ML-r²SCAN gives Rb3Ba4Ti2O12 (C2) (remark: without LO-TO splitting) a maximum zone-center phonon frequency (no LO-TO splitting) of 992 cm⁻¹. ML-r2SCAN+U predicts that FeGeBi2SeO8 (P1) (remark: without LO-TO splitting) has a maximum zone-center phonon frequency (no LO-TO splitting) of 786 cm⁻¹. ML-r2SCAN+U predicts that CsTa2V3O9 (P63/mmc) (remark: without LO-TO splitting) has a maximum zone-center phonon frequency (no LO-TO splitting) of 803 cm⁻¹. ML-r2SCAN+rVV10 predicts that Cs2In2SiSe6 (I4/mcm) (remark: without LO-TO splitting) has a maximum zone-center phonon frequency (no LO-TO splitting) of 419 cm⁻¹.